Source of all values: a machine-learned model estimating the named method's output, not calculations or measurements. Some random noise has been added.

Density functional theory with estimated r²SCAN+rVV10 puts the relaxed work of adhesion for a film of Au(111) on BaO-ended BaZrO$_3$(001) with F at an areal density of 3.4 nm^-2 at the interface (remark: this method failed a lab check: a work of adhesion's change between two substrates) at 0.6 J m-2.
For Cl at an interstitial site sitting between the Pd (fcc) film and the Si(001) surface (remark: an idealized interface), the segregation energy (minimum dopant energy over interface sites minus its energy within the semiconductor) at the estimated r2SCAN meta-GGA level of theory is -1.8 eV.
The short answer is that the estimated r²SCAN+rVV10 work of separation for Cu(111) bonded to WSi$_2$(001) with Mn at a coverage of 0.40 ML in between (remark: this method has passed no lab check, and failed one on pairs that react) is about 3.5 J m-2.
Based on estimated HSE06 hybrid DFT, the binding energy E_b (neutral defects, energy cost of separating the pair) for an Au-on-Si substitution complexed with an Au-on-Ge substitution (Au_Si–Au_Ge) in zincblende Si0.5Ge0.5 (F-43m, No. 216, ordered arrangement of the alloy atoms) is estimated at about 0.4 eV.
In estimated HSE06 hybrid DFT, the incremental interstitial binding energy associated with a vacancy with two Mg on neighbouring lattice sites in Ge (germanium) after capturing an extra Zn atom between lattice sites (remark: all defects neutral) is 2.4 eV.
Modelling a dopant-vacancy complex of composition Be2ZnV in diamond-cubic Ge with estimated HSE06 hybrid DFT, one finds that the total binding energy (energy released on assembling the neutral cluster from isolated neutral defects) is 2.5 eV.
For a defect pair of a sodium-for-gallium substitution and interstitial nitrogen in wurtzite gallium(III) nitride, the estimated HSE06 hybrid DFT binding energy (positive if they attract) (between neutral defects) is 2.2 eV.
With estimated r²SCAN+rVV10, the relaxed separation energy per unit area for the Nb(110)/Ta$_2$B(101) stack with N at 0.25 monolayer coverage between the layers (remark: this method has passed no lab check, and failed one on pairs that react) is 4.57 J m-2.
Q: What is the estimated HSE06 hybrid DFT pairing energy (energy cost of separating the pair) for neutral defects for the Se_{Sb}-Li_{Ga} complex in zinc-blende GaSb? A: 1.7 eV.
The estimated HSE06 hybrid DFT data give the pair binding energy (neutral defects, positive if bound) for Zn on Si's site next to interstitial Mo in Si2N2O (Cmc21) as 6.09 eV.
This section concerns the complex formed by carbon replacing oxygen and a manganese interstitial defect in MgO, whose binding energy (positive if they attract) (between neutral defects) in estimated HSE06 hybrid DFT is 6.9 eV.
In the case of a complex of F on the S site and Ni on the Zn site in zincblende SZn (F-43m), the binding energy (positive if they attract) (between neutral defects) from estimated HSE06 hybrid DFT is about 1.5 eV.
In the estimated r2SCAN meta-GGA description of substitutional Sb at the NbGe$_2$/Si(111) interface (remark: an idealized interface), the interface segregation energy is -1.6 eV.
